Crystal & Symmetry & Theory & Drude plasma frequency [eV] \\
\hline
Ho6Ni2Rh & Immm & ML-DFT (r2SCAN) & 1.83 \\